1. PtIrAg₄(101) surface [P4/nmm]: ML-r2SCAN meta-GGA work function Φ 4.60 eV